Estimated by a model fitted to DFT

ML-predicted r²SCAN+rVV10 predicts that TiIr$_{3}$(111) on top of LaRhO$_{3}$(110) (remark: this method failed a lab check: work of separation) has an ideal work of separation of 2.92 J/m2.